crystalline ReW–a-HfO2 interface, interfacial oxygen 2 nm⁻² by ML-r²SCAN (remark: a learned potential made the glass) => work of adhesion Wad for rigid separation 2.84 J/m^2
Y3Tl–a-HfO2 interface by ML-r²SCAN (remark: a learned potential made the glass) => work of adhesion Wad for rigid separation 3.52 J/m^2
crystalline AlTiN2–a-Al2O3 interface, interfacial oxygen 7 nm⁻² by ML-r²SCAN (remark: a learned potential made the glass) => work of adhesion Wad for rigid separation 4.33 J/m^2
crystalline HfScN2–a-Al2O3 interface by ML-r²SCAN (remark: a learned potential made the glass) => work of adhesion Wad for rigid separation 1.70 J/m^2
MnMg on amorphous Al2O3 by ML-r²SCAN (remark: a learned potential made the glass) => work of adhesion Wad for rigid separation 1.57 J/m^2
Al3Y on amorphous HfSiO4 by ML-r²SCAN (remark: a learned potential made the glass) => work of adhesion Wad for rigid separation 1.59 J/m^2
AlBa–a-ZrO2 interface by ML-r²SCAN (remark: a learned potential made the glass) => work of adhesion Wad for rigid separation 2.19 J/m^2
crystalline Pd3Tc on amorphous HfO2 by ML-r²SCAN (remark: a learned potential made the glass) => work of adhesion Wad for rigid separation 1.63 J/m^2
crystalline Ta3Lu–a-HfO2 interface, interfacial oxygen 7 nm⁻² by ML-r²SCAN (remark: a learned potential made the glass) => work of adhesion Wad for rigid separation 3.23 J/m^2
crystalline Zr3BiN4 on amorphous ZrO2 with 7 O/nm² between them by ML-r²SCAN (remark: a learned potential made the glass) => work of adhesion Wad for rigid separation 4.42 J/m^2
ReSb–a-SiO2 interface by ML-r²SCAN (remark: a learned potential made the glass) => work of adhesion Wad for rigid separation 0.04 J/m^2
Al3Ba–a-SiO2 interface by ML-r²SCAN (remark: a learned potential made the glass) => work of adhesion Wad for rigid separation 1.50 J/m^2